Machine-learning estimates for materials that may not exist (not first-principles results):

ScGeNbO6 (P-1) by ML-r²SCAN -> estimated band gap 3.45 eV
Pu3Sn11 (Immm) by ML-r²SCAN -> estimated band gap 0.00 eV
Bi5ZnBa2 (I4mm) by ML-r2SCAN+rVV10 -> estimated band gap 0.00 eV
TbK3I2F6 (Cmce) by ML-r2SCAN+U (remark: 4f levels left out) -> estimated band gap 2.19 eV